Machine-learning estimates, not calculations

## monoclinic hafnium(IV) oxide in #14, I substitutional on O adjacent to a S substitutional on O
ML-estimated hybrid DFT (HSE06) results
remark: shallow levels aren't counted
E(5+/3+) - E_VBM: 1.29 eV

## θ-aluminum(III) oxide, B substitutional on Al adjacent to a C interstitial
surrogate hybrid DFT (HSE06) results
remark: shallow levels aren't counted
E(0/-) - E_VBM: 5.01 eV

## cubic indium monophosphide in #216, As substitutional on In adjacent to a Ge substitutional on In
estimated hybrid DFT (HSE06) results
remark: shallow levels aren't counted
E(3+/2+) - E_VBM: 0.32 eV

## 4H-SiC in P63mc, C on Si's site next to Cl on Si's site
ML-hybrid DFT (HSE06) results
remark: shallow levels aren't counted
E(3+/2+) - E_VBM: 0.62 eV

## alpha-quartz SiO2 in P3221, Cu on Si's site next to interstitial C
ML-estimated hybrid DFT (HSE06) results
remark: shallow levels aren't counted
E(0/-) - E_VBM: 3.14 eV

## wurtzite gallium mononitride, Y substitutional on Ga adjacent to a vanadium interstitial
surrogate hybrid DFT (HSE06) results
remark: shallow levels aren't counted
E(2+/+) - E_VBM: 2.09 eV

## InGaZnO4 in P2/m, interstitial H next to interstitial vanadium (V, which isn't a vacancy), an ordered alloy
ML-hybrid DFT (HSE06) results
remark: shallow levels aren't counted
E(2+/+) - E_VBM: 2.54 eV

## periclase (magnesium monoxide), Cr interstitial adjacent to a N interstitial
ML-estimated hybrid DFT (HSE06) results
remark: shallow levels aren't counted
E(4+/3+) - E_VBM: 0.56 eV

## zircon-type ZrSiO₄, Ba substitutional on Si adjacent to a Na substitutional on Zr
ML-hybrid DFT (HSE06) results
remark: shallow levels aren't counted
E(+/0) - E_VBM: 0.79 eV

## monoclinic zirconium(IV) oxide, Ge substitutional on Zr adjacent to a vanadium interstitial
surrogate hybrid DFT (HSE06) results
remark: shallow levels aren't counted
E(3+/2+) - E_VBM: 2.39 eV

## hexagonal lanthanum sesquioxide in #164, Ge substitutional on La adjacent to a N substitutional on O
estimated hybrid DFT (HSE06) results
remark: shallow levels aren't counted
E(3+/0) - E_VBM: 2.08 eV

## 2H-MoS2 in P63/mmc, Al on Mo's site next to B on Mo's site
ML-predicted hybrid DFT (HSE06) results
remark: shallow levels aren't counted
E(3-/4-) - E_VBM: 1.41 eV

## h-boron nitride, Mg substitutional on B adjacent to a Mn interstitial
ML-hybrid DFT (HSE06) results
remark: shallow levels aren't counted
E(2+/+) - E_VBM: 0.32 eV

## cubic carbon (C) in #227, Al substitutional adjacent to a Ni interstitial
ML-predicted hybrid DFT (HSE06) results
remark: shallow levels aren't counted
E(0/-) - E_VBM: 3.54 eV

## β-Ga2O3 in C2/m, S on O's site next to interstitial Be
estimated hybrid DFT (HSE06) results
remark: shallow levels aren't counted
E(2+/0) - E_VBM: 4.01 eV

## argutite (germanium(IV) oxide), Na interstitial adjacent to a Na interstitial
ML-estimated hybrid DFT (HSE06) results
remark: shallow levels aren't counted
E(2+/0) - E_VBM: 3.74 eV